All results below come from a machine-learned surrogate that estimates what the named method would give; none is a calculation or measurement. Some random noise has been added.

Note that the estimated r2SCAN+rVV10 relaxed separation work (lower of the values for leaving the impurity on the film or on the substrate) for Al2O3(100) (β-gallia structure) covered first with a sheet density of 7.2e14 N atoms per cm² and then with RuAl(110) (remark: this method failed a lab check: a work of adhesion's change between two substrates) is 0.5 J/m2.
Within the estimated r2SCAN approximation, the relaxed separation work (lower of the values for leaving the impurity on the film or on the substrate) for Ta-ended ε-Fe2N-type Ta2N(0001) covered first with a sheet density of 6.2e14 Mn atoms per cm² and then with Sb(0001) (remark: not checked against measurements) takes the value about 2.8 J/m2.
We report the estimated r2SCAN dopant segregation energy (best interface site relative to the semiconductor interior, negative if the interface is preferred) for a substitutional Mg atom at the interface of amorphous Y2O3 on SiGe(001) (remark: an idealized interface; a learned potential made the glass) as about -2.6 eV.
When Ti at a site normally held by Ge in the first coordination shell of Te substituting for Ge in germanium (remark: all defects neutral) is treated with estimated HSE06, the defect-pair binding energy is about 1.4 eV.
Result for the Zn2S2V cluster in silicon, estimated HSE06 level, total association energy (energy released when the vacancy and all dopants come together, all species neutral): 9.04 eV.
Estimated HSE06 | a defect pair in SiGe, ordered as zinc blende (the real alloy is random) with the N_i defect next to La substituting for Si | neutral-pair binding energy (positive when the pair is more stable than its separate neutral parts) | 1.8 eV
Estimated HSE06 puts the pair binding energy (energy of the isolated neutral defects minus that of the neutral pair) for wurtzite ZnO containing a single H interstitial and interstitial Ti as nearest neighbours at about 1.3 eV.
Entry for Cd occupying one Ga site adjacent to S at a site normally held by O in β-Ga2O3: estimated HSE06 neutral-pair binding energy (positive when the pair is more stable than its separate neutral parts) = 0.43 eV.
The value we adopt for the estimated r2SCAN relaxed adhesion energy (work per area to split the interface, minimized over which surface keeps the impurity) of MgF2(110) (rutile structure) covered first with 12.6 B atoms per square nanometre and then with NiAl(110) (remark: not checked against measurements) is 0.02 J/m².
The short answer is that the estimated r2SCAN energy of segregation (dopant at the optimal interface site minus dopant in the semiconductor) for one Mg atom in place of a host Si atom at the interface of Nb3Sn (relaxed from COD 1523423) on Si(001) (remark: an idealized interface) is -2.5 eV.
For substitutional As and a single Pd atom replacing Ge on neighbouring sites in germanium (remark: all defects neutral), the estimated HSE06 pair binding energy is 1.5 eV.
At the estimated r2SCAN+rVV10 level, the relaxed adhesion energy (work per area to split the interface, minimized over which surface keeps the impurity) for rock salt-type NbN(001) coated with Re(0001), with a sheet density of 4.1e14 H atoms per cm² at the boundary (remark: this method has passed no lab check, and failed one on pairs that react) is 2.33 J/m2.
